Machine-learning estimates, not calculations

monoclinic TaSb$_{2}$(10$\bar{1}$) on a tetragonal Nb$_{5}$Se$_{4}$(100) substrate
functional: ML-predicted r2SCAN+rVV10
ideal work of separation (W$_{sep}$): 0.45 J/m2

orthorhombic BaAg$_{2}$(112) on an orthorhombic Pt$_{2}$Ge$_{3}$(100) substrate
functional: ML-predicted r2SCAN+rVV10
ideal work of separation (W$_{sep}$): 2 J/m2